ML-r2SCAN meta-GGA predicts that AcTaN3 (space group Cm) has a distance to the next conduction band of 0.96 eV.